This document contains no calculations or measurements, only machine-learned estimates of what each named method would give. Some random noise has been added.

If estimated r2SCAN is used for V-ended aluminium diboride-type VB2(0001) covered first with a sheet density of 3.0e14 Cr atoms per cm² and then with Pt3Sn(111) (remark: not checked against measurements), the resulting impurity-modified work of separation is about 4.3 J/m².
The value we adopt for the estimated HSE06 neutral-interstitial binding energy of the defect in Si made by adding S at an interstitial site to the vacancy-centred P3V cluster is 3.0 eV.
The estimated HSE06 result for the pair stabilization energy (energy saved by combining two neutral defects into a neutral complex) of a complex of an extra vanadium atom between lattice sites and the Br-on-As substitution at nearest-neighbour separation in BAs (F-43m) is 1.31 eV.
Next is the V(110)-on-lithium niobate-type LiTaO3(10-10) interface carrying 6.4 atoms/nm² of N (remark: not checked against measurements), where estimated r2SCAN puts the work of separation (relaxed separated slabs minus the joined interface, per unit area, with the impurity on its preferred side) at 1.40 J/m2.
For one Zn atom in an interstitial position at the interface between Sc5Si3 (Mn5Si3 type) and SiGe(001) (remark: an idealized interface), estimated r2SCAN gives the interfacial segregation energy (energy at the preferred interface site, taking the semiconductor interior as zero) as about -1.95 eV.
With exchange and correlation described by estimated r2SCAN, the relaxed separation work for a layer of Ag(111) on a substrate of RuO2(110) (rutile structure) with H at a dose of 6.8e14 cm^-2 sandwiched between them (remark: not checked against measurements) is 0.5 J/m².
The estimated HSE06 data give the pairwise binding energy for a substitutional Mn atom immediately neighbouring the Mg_Ge substitutional defect in germanium (remark: all defects neutral) as about 0.7 eV.
With estimated r2SCAN, the interfacial segregation energy for a substitutional S atom at the boundary between Si(111) and a film of Yb3Ge5 (AlB2 type with ordered vacancies) (remark: an idealized interface) is -1.7 eV.
Note that the estimated HSE06 pair binding energy (energy of the isolated neutral defects minus that of the neutral pair) for one Mn atom in an interstitial position paired with substitutional Al on the Si site at nearest-neighbour distance in SiGe, ordered as zinc blende (the real alloy is random) is 1.43 eV.
